Machine-learning estimates, not calculations

compound & theory & remark & work of separation [J/m²] \\
\hline
Pd(001) on SrF2(110) & surrogate r2SCAN+rVV10 & this method failed a lab check: a work of adhesion's change between two substrates & 0.64 \\
film of cubic CuI(110) on BaZnOS(010) & surrogate r2SCAN+rVV10 & - & 0.25 \\
film of TbHg(100) on BeSe(110) & surrogate r2SCAN+rVV10 & this method failed a lab check: work of separation & 1.56 \\
film of ScB12(110) on LuIr2(110) & surrogate r2SCAN+rVV10 & - & 5.21 \\